{"compound": "CaTa2Ag2HgS8", "space_group": "P-1", "method": "ML-r²SCAN+rVV10", "electron effective mass [m₀]": 1.47}
{"compound": "Ba0.5Ca0.5TiO3/SrSnO3 on AgTa0.75Nb0.25O3(001)", "method": "an ML model of a dielectric-dependent hybrid + SOC", "remark": "this method failed a lab check", "CBO (SrSnO3 − Ba0.5Ca0.5TiO3) [eV]": 0.29}
{"compound": "TbCu(SeO4)(OH)3", "space_group": "Pnma", "method": "ML-DFT (r2SCAN)", "effective mass of a hole (m*h) [m₀]": 12.7}
{"compound": "TiW5Cr6", "space_group": "Immm", "method": "ML-DFT (r2SCAN)", "bare plasma frequency ωpl [eV]": 4.91}
{"compound": "PdCoO2/In2AsP(110) stack", "method": "ML-DFT (r2SCAN)", "γ_int [J/m2]": -1.65}
{"compound": "ML PdSe2 in contact with Pd(111)", "method": "ML-r²SCAN+rVV10 with HSE06 band edges", "remark": "this method failed a lab check", "n-type Schottky barrier height [eV]": 1.03}
{"compound": "ZrNi3", "space_group": "Pm-3m", "method": "ML-r²SCAN+rVV10", "bulk elastic modulus [GPa]": 192}
{"compound": "Be4Zn5P6S24", "space_group": "C2/c", "method": "ML-DFT (r2SCAN)", "heat of formation [eV atom⁻¹]": -0.62}
{"compound": "(100)-oriented Pt surface", "space_group": "Fmm2", "method": "ML-DFT (r2SCAN)", "vacuum work function [eV]": 5.79}
{"compound": "Mo2C/InAs(110) stack", "method": "ML-DFT (r2SCAN)", "γ_int [J/m2]": 1.62}
{"compound": "amorphous Si74Zr21Al5 oxynitride with 61% N", "method": "ML-r²SCAN with HSE06's shift", "remark": "a learned potential made the glass; this method failed a lab check", "predicted Tauc gap [eV]": 3.65}
{"compound": "CdNH", "space_group": "Pmn21", "method": "ML-r²SCAN+rVV10", "heat of formation [eV atom⁻¹]": -0.06}
{"compound": "In4GaP5", "space_group": "F-43m", "method": "ML-DFT (r2SCAN)", "κL (avg., isotopically pure, 300 K, r2SCAN-BTE) [W/mK]": 44}
{"compound": "(110)-oriented U3Nb2Sb5P5S3 surface", "space_group": "Pmc21", "method": "ML-r²SCAN+rVV10", "surface energy [J/m2]": 1.03}
{"compound": "amorphous silicon yttrium oxynitride (Y/(Si+Y) = 0.21, N/(N+O) = 0.32)", "method": "ML-DFT (r2SCAN)", "remark": "a learned potential made the glass", "ΔEf [eV atom⁻¹]": -2.42}
{"compound": "SrNiF6(10-10)/CuGaO2(01-12) junction", "method": "ML-r²SCAN+rVV10", "remark": "this method failed a lab check", "work of separation [J/m2]": 1.15}
{"compound": "BaAg2(011)/GaS(0001) junction", "method": "ML-r²SCAN+rVV10", "remark": "this method failed a lab check", "work of separation [J/m2]": 0.53}
{"compound": "NbNiAl2", "space_group": "Cmcm", "system": "neutral Al-site vacancy, aluminum-rich environment", "method": "ML-DFT (r2SCAN)", "formation energy E_f [eV]": 3.00}
{"compound": "amorphous Ge0.52Al0.31Ga0.1Zn0.07O1.725", "method": "ML-r²SCAN+rVV10", "remark": "a learned potential made the glass", "elastic modulus [GPa]": 88}
{"compound": "Al2LuSe4", "space_group": "Cm", "system": "evaluated at temperature T = 300 K", "method": "ML-DFT (r2SCAN)", "isotopically pure lattice thermal conductivity [W/mK]": 2.94}
{"compound": "KYb3I2F14", "space_group": "P-1", "method": "ML-DFT (r2SCAN)", "shear modulus G [GPa]": 23.8}
{"compound": "amorphous yttrium silicon oxynitride (Si/(Y+Si) = 0.06, N/(N+O) = 0.48)", "method": "ML-DFT (r2SCAN)", "remark": "a learned potential made the glass", "DC dielectric constant": 20.7}
{"compound": "amorphous Zr49Ta33B14P4", "method": "ML-DFT (r2SCAN)", "remark": "a learned potential made the glass; the modulus is about 15% above a fully relaxed glass's", "elastic modulus [GPa]": 108}
{"compound": "Mg2PdAl3", "space_group": "I-4m2", "method": "ML-DFT (r2SCAN)", "bulk elastic modulus [GPa]": 82}
{"compound": "Pbcn FeAl3Si2(001) on P-3m1 CaMg2As2(10-11)", "method": "ML-r²SCAN+rVV10 with HSE06 band edges", "remark": "this method failed a lab check", "n-type Schottky barrier height [eV]": 0.72}
{"compound": "LaY4AgSe8", "space_group": "C2", "method": "ML-r²SCAN+rVV10", "predicted band gap Eg [eV]": 1.55}
{"compound": "Ba2Al7GaO14", "space_group": "P21/m", "system": "Al-site vacancy, growth conditions most conducive to defect formation", "method": "ML-r²SCAN with HSE06 band edges", "remark": "further charges may be stable", "E_form (EF at midgap) [eV]": 2.78}
{"compound": "amorphous Ge0.22Te0.32Se0.46", "method": "an ML model of a learned potential", "mass density (ρ) [g cm⁻³]": 4.56}
{"compound": "Nb5V3Fe2Ir3", "space_group": "Amm2", "method": "ML-DFT (r2SCAN)", "bulk elastic modulus [GPa]": 223}
{"compound": "K2MnH5", "space_group": "P4/mmm", "method": "ML-DFT (r2SCAN)", "effective mass of a hole (m*h) [m₀]": 1.10}
{"compound": "HfN/CdSe(0001) stack", "method": "ML-r²SCAN with HSE06 band edges", "remark": "this method failed a lab check", "n-type Schottky barrier height [eV]": -0.31}
{"compound": "LaS/GaN(000-1) stack", "method": "ML-DFT (r2SCAN)", "γ_int [J/m2]": 1.33}